# A fitted model's guesses

We ran ML-r²SCAN+rVV10 with HSE06 band edges on Sn(100) on a β-gallia-type Ga₂O₃(010) substrate and found that its electron barrier height is 1.0 eV.
When Rh(111) on a Li₂CO₃(001) substrate is calculated with ML-r²SCAN+rVV10 with HSE06 band edges, the electron barrier height is 4.4 eV.
When RuAl(110) on LiF(001) (rock salt structure) is calculated with ML-r²SCAN+rVV10 with HSE06 band edges, the electron barrier height is 6.0 eV.
When Fe(110) on a MgO(001) substrate is calculated with ML-r²SCAN+rVV10 with HSE06 band edges, the electron barrier height is 3.2 eV.
When CuPd(110) on a BaO(110) substrate is calculated with ML-r²SCAN+rVV10 with HSE06 band edges, the electron barrier height is 1.2 eV.
When Be(0001) on an Y₂Si₂O₇(110) substrate is calculated with ML-r²SCAN+rVV10 with HSE06 band edges, the electron barrier height is 2.5 eV.
We ran ML-r²SCAN+rVV10 with HSE06 band edges on Zn(0001) on a Hf-terminated SrHfO₃(101) substrate and found that its electron barrier height is 2.5 eV.
When TiAl(101) on a ZnTiO₃(0001) substrate is calculated with ML-r²SCAN+rVV10 with HSE06 band edges, the electron barrier height is 0.8 eV.
We ran ML-r²SCAN+rVV10 with HSE06 band edges on In(101) on an Y₂SiO₅(1̄11) substrate and found that its electron barrier height is 2.6 eV.
We ran ML-r²SCAN+rVV10 with HSE06 band edges on Ni(111) on a SrF₂(111) substrate and found that its electron barrier height is 3.5 eV.
When W(110) on a ZnF₂(110) substrate is calculated with ML-r²SCAN+rVV10 with HSE06 band edges, the electron barrier height is 1.7 eV.
We ran ML-r²SCAN+rVV10 with HSE06 band edges on Ni(111) on a WO₃(001) substrate and found that its electron barrier height is 0.2 eV.